Machine-learning estimates, not calculations

Calculations on an Ir3Si(110) [I4/mcm]/scandium monogermanide (010) [Cmcm] junction with estimated r²SCAN+rVV10 yield a work of separation (WoS) of 4.8 J m⁻².
Calculations on a scandium dodecaboride (111) [Fm-3m]/TiW(110) [Fd-3m] [bcc (110)] junction with estimated r²SCAN+rVV10 yield a work of separation (WoS) of 6.4 J m⁻².
Calculations on a ruthenium(0001) [P63/mmc]/strontium(10-11) [P63/mmc] junction with estimated r²SCAN+rVV10 yield a work of separation (WoS) of 2.3 J m⁻².
Calculations on a LaRh2(110) [Fd-3m]/LaNi2(110) [Fd-3m] junction with estimated r²SCAN+rVV10 yield a work of separation (WoS) of 3.8 J m⁻².
With estimated r²SCAN+rVV10, we obtain for P-3m1 PtSe2(0001) on Fm-3m Na2Se(110) (remark: this method failed a lab check: work of separation) a work of separation (WoS) of 0.3 J m⁻².
Calculations on Pm-3m NdCd(111) on I4/mcm Hf2Ge(112) with estimated r²SCAN+rVV10 yield a work of separation (WoS) of 2.9 J m⁻².
Calculations on a tantalum nitride (10-11) [P-62m]/dicalcium silicate (010) [Pnma] junction with estimated r²SCAN+rVV10 (remark: this method failed a lab check: work of separation) yield a work of separation (WoS) of 1.8 J m⁻².
Calculations on P21/m V2O5(001) on Fm-3m Cs2ZrCl6(111) with estimated r²SCAN+rVV10 yield a work of separation (WoS) of 0.2 J m⁻².
With estimated r²SCAN+rVV10, we obtain for a diyttrium carbide (0001) [R-3m]/Co2Al9(001) [P21/c] junction a work of separation (WoS) of 2.6 J m⁻².
Calculations on a LaRu2(100) [Fd-3m]/rubidium sulfide (110) [Fm-3m] junction with estimated r²SCAN+rVV10 (remark: this method failed a lab check: work of separation) yield a work of separation (WoS) of 1.1 J m⁻².
With estimated r²SCAN+rVV10, we obtain for a Ti2GaN(0001) [P63/mmc]/lanthanum disilicate (001) [P21/c] junction (remark: this method failed a lab check: work of separation) a work of separation (WoS) of 1.7 J m⁻².
With estimated r²SCAN+rVV10, we obtain for an yttrium disilicide (10-10) [P6/mmm]/ScAuSn(100) [F-43m] junction (remark: this method failed a lab check: work of separation) a work of separation (WoS) of 1.9 J m⁻².